The numbers that follow are not calculations or measurements: all are machine-learned estimates of what the specified method would give. Some random noise has been added.

With exchange and correlation described by ML-predicted HSE06, the binding energy (positive if they attract) (between neutral defects) for a tellurium–titanium defect pair (TeGe–TiGe) in Ge is 1.6 eV.
In ML-predicted HSE06, the defect binding energy (pair and separate parts all uncharged, positive means bound) associated with an adsorbed oxygen atom in the first coordination shell of an adsorbed carbon atom in 1L-MoSe<sub>2</sub> is about 3.3 eV.
The ML-predicted r²SCAN prediction for the interfacial segregation energy (energy at the preferred interface site, taking the semiconductor interior as zero) of arsenic on the Si sublattice at the boundary between SiGe(110) and a film of Sc<sub>3</sub>Si<sub>5</sub> (AlB2 type with ordered vacancies) (remark: an idealized interface) is -1.4 eV.
Q: What is the ML-predicted r²SCAN segregation energy per dopant atom for a single indium atom replacing Si located at the Si(110)/ErBi (relaxed from COD 1539423) boundary (remark: an idealized interface)? A: -1.7 eV.
As for YF<sub>3</sub>(001) coated with Ru(0001), with 10.3 atoms/nm² of fluorine at the boundary (remark: this method failed a lab check: a work of adhesion's change between two substrates), the work of adhesion (energy per area to part the interface into relaxed surfaces, leaving the impurity where the energy is lower) with ML-predicted r2SCAN+rVV10 comes out at 1.0 J/m2.
The ML-predicted HSE06 prediction for the binding energy (positive if they attract) (between neutral defects) of the In–Hf complex (In(Sc)–Hf(i)) in cubic Sc2O3 (Ia-3, cubic) is about 1.59 eV.
If ML-predicted r2SCAN+rVV10 is used for V(110) bonded to Y<sub>2</sub>O<sub>3</sub>(110) with boron at a dose of 6.3e14 cm^-2 in between (remark: this method failed a lab check: a work of adhesion's change between two substrates), the resulting work of adhesion (energy per area to part the interface into relaxed surfaces, leaving the impurity where the energy is lower) is 1.74 J/m2.
For a system consisting of the arsenic-on-Si substitution placed at the Zr<sub>0.9</sub>Y<sub>0.1</sub>O<sub>1.95</sub>-on-Si(001) interface (remark: an idealized interface; a learned potential made the glass), the ML-predicted r²SCAN minimum segregation energy (interface minus semiconductor interior, at the most favourable site) is -0.5 eV.
For a vacancy on the Ge sublattice neighboring vanadium in an interstitial position in zinc-blende SiGe (ordered arrangement of the alloy atoms), the ML-predicted HSE06 E$_{bind}$ (positive if bound) for neutral defects is about 2.56 eV.
The predicted binding energy (positive means attraction) for neutral defects for a P–Y defect pair (P_Si–Y_Si) in zincblende Si0.5Ge0.5 (alloy with ordered site occupancy), using ML-predicted HSE06, is 1.1 eV.
According to ML-predicted HSE06, the binding energy Eb (> 0 is attractive) for neutral pair from neutral constituents for the Ta–In complex (Ta_Ge–In_Ge) in germanium equals 0.6 eV.
Method: ML-predicted HSE06; property: binding energy (positive if they attract) (between neutral defects); structure: interstitial H next to interstitial Zr in cubic BAs (F-43m); value: 2.1 eV.
Property: binding energy (positive if they attract) (between neutral defects); system: a sulfur dopant on an oxygen site neighboring an oxygen vacancy in rock salt MgO; ML-predicted HSE06 value: 0.2 eV.
ML-predicted HSE06 predicts the E_b (neutral pair from neutral constituents, energy cost of separating the pair) for the fluorine–barium complex (Fᵢ–Ba_Si) in elemental silicon (Si) to be 2.5 eV.
